Values estimated by a neural network for materials that may not exist.

ML-r2SCAN+rVV10 gives In2AlS3 (P1) a κL (avg., isotopically pure, 300 K, r2SCAN-BTE) of 1.6 W m-1 K-1.